amorphous Ti58Si42 oxynitride with 29% N
functional: ML-DFT (r2SCAN)
remark: a learned potential made the glass
predicted gap with tail states: 1.98 eV

amorphous AlSiCaOxNy (Al:Si:Ca = 65:25:10, O:N = 83:17)
functional: ML-DFT (r2SCAN)
remark: a learned potential made the glass
static dielectric constant: 8.4